| Crystal | Symmetry | System | Method | H2O adsorption energy (HSE06) [eV] |
|---|---|---|---|---|
| Sb3Se4 | P63/m | (10-10) surface plane | an ML model of the study of adsorption in HSE06 (starting from r2SCAN's structures) | -0.26 |